Surrogate-model predictions

hexagonal Co(0001) grown on monoclinic Ga₂O₃(100) / surrogate r2SCAN+rVV10 (remark: this method failed a lab check: work of separation) / interface separation energy: 0.98 J m⁻²
tetragonal Nb₅Ge₃(110) grown on monoclinic Cu₂GeS₃(010) / surrogate r2SCAN+rVV10 (remark: this method failed a lab check: work of separation) / interface separation energy: 2.85 J m⁻²
Al(001)/Y-terminated aluminium diboride-type YB₂(112̄1) / surrogate r2SCAN+rVV10 (remark: this method has passed no lab check, and failed one on pairs that react) / work of interfacial separation per unit area: 2 J m⁻²
Cmcm CaTi2O4(001) on Ibam Ba2ZnSb2(011) / surrogate r2SCAN+rVV10 (remark: this method failed a lab check: work of separation) / interface separation energy: 0.94 J m⁻²
cubic ScS(100) grown on orthorhombic ZrPtGe(101) / surrogate r2SCAN+rVV10 / interface separation energy: 1.76 J m⁻²
tetragonal CuAu(110) grown on hexagonal TiB₂(0001) / surrogate r2SCAN+rVV10 / interface separation energy: 4.59 J m⁻²
hexagonal Hf₂S(101̄0) grown on cubic Al(100) / surrogate r2SCAN+rVV10 / interface separation energy: 2.03 J m⁻²
trigonal Ag₂F(011̄1) grown on rhombohedral CrGeTe₃(0001) / surrogate r2SCAN+rVV10 (remark: this method failed a lab check: work of separation) / interface separation energy: 0.58 J m⁻²
cubic Co₂MnAl(111) grown on rhombohedral KBiS₂(112̄0) / surrogate r2SCAN+rVV10 (remark: this method failed a lab check: work of separation) / interface separation energy: 1.96 J m⁻²
P63/mmc Co(10-10) on Fm-3m LiH(100) / surrogate r2SCAN+rVV10 (remark: this method failed a lab check: work of separation) / interface separation energy: 1.29 J m⁻²
hexagonal WC(101̄1) grown on orthorhombic Rb₂PtS₂(001) / surrogate r2SCAN+rVV10 (remark: this method failed a lab check: work of separation) / interface separation energy: 0.41 J m⁻²
cubic LiGa(111) grown on tetragonal TaNi₂(001) / surrogate r2SCAN+rVV10 / interface separation energy: 2.71 J m⁻²